Crystal  Space group  Functional  Static k value
triclinic Mo1 O32 Sr16 V7  P-1  ML-r²SCAN+U and HSE06  32.5
BaCaTe2  R-3m  ML-r²SCAN and r²SCAN+rVV10  11.6
RbNaSO4  Pmmm  ML-r²SCANh  5.98
scheelite-type potassium periodate  -  ML-r²SCAN+U and HSE06  5.81
orthorhombic Au2 Ba7 Ca2 Ga1 Sb5  Cmc2_1  ML-r²SCAN and r²SCAN+rVV10  18.3
orthorhombic Ba1 Nd2 S4  Pnma  ML-HSE06 hybrid DFT  15.9
monoclinic Na2 P2 Se6  P2_1/m  ML-r2SCAN meta-GGA  7.8
Tb3YO6  R-3m  ML-HSE06 hybrid DFT  13.7
tetragonal La1 O1 P1 Zn1  P4/nmm  ML-r2SCAN meta-GGA  23.1
trigonal Cu2 Ni2 O9 Ta2  P-3c1  ML-r²SCAN+U and HSE06  17.7
monoclinic Cl1 H1 O4 Zn1  Cc  ML-r²SCAN and r²SCAN+rVV10  5.83
tetragonal La4 O12 Zr3  P4_2/m  ML-r2SCAN meta-GGA  24.2